Approximate values from a learned model for known or invented materials (not first-principles results)

Formula  Space group  System  Functional  Remark  Result
C5H8LiNO4  P212121, orthorhombic  interstitial O  ML-DFT-HSE06  further charges may be stable  E(0/-) - E_VBM 3.4 eV
InIBr4  C2/c  (010) surface  ML-DFT-r2SCAN  -  IP 7.0 eV